Estimates, from a fitted model

Columns: ML-estimated enthalpy of formation [eV atom⁻¹]; ML-estimated Youngs modulus [gigapascals]; ML-estimated bulk modulus B [GPa]; ML-estimated point of fusion [K]
Na₂AgSe₂ | -0.82 33.2 28 930
CdSiAg₂Se₄ | -0.43 41.0 52 1100
BiS₀.₉₇Se₀.₀₃I | -0.40 30.7 23 810
Gd₆Fe₂₃ | -0.07 142 110 1600
NbCdCl₇ | -1.37 23.5 15 620
V₃P | -0.70 292 200 2000
NbB₄ | -0.48 495 260 2700
TiCo₂B | -0.58 319 240 1900
AgSnSN | -0.06 67 66 1100
Cs₁₀Na₃Nd₃Pt₂Br₃₀ | -1.77 18.1 14 880
KRb₂YF₆ | -3.56 40.9 32 1300
NdCo2Ga | -0.39 105 90 1400
Eu₃Ga (Pm3̄n) | -0.40 32.8 22 1000
Tl₂H₁₂I₈BrN₃ | -0.40 12.4 11 480
PrPt₃ | -0.81 167 170 2100
FeOI | -1.05 49.2 35 1100
RbFeBr₄ | -1.17 13.6 12 630
SO₅ (P6₃22) | -0.34 11.8 6.7 170
Fe₀.₆₀₆Cd₀.₄₀₄Se (P4/nmm) | -0.47 48.8 43 1200
Na11B4H6I3O13 | -1.89 42.9 32 870
FeO₆TeY | -2.20 183 150 1700
Ba₃La₂O₆ | -3.24 93 78 2000
Dy₂Ru₂O₇ | -2.50 222 200 2000
TiV₃Ga₂Rh₃O₁₇ | -2.01 147 140 1500
PrOF | -4.16 153 120 2300
Na2CuO2 | -1.35 84 64 1200
CrIn₃As₄ | -0.22 65 56 1000
Li5Ti2NbGe2O13 | -2.62 143 90 1400
Zr₁.₀₁Ti₀.₉₉O₄ | -3.50 223 170 2200
HoBrO | -3.29 69 47 1700
Ni16S7 | -0.36 144 140 1200
SrH₂O₂ | -2.01 48.4 32 1000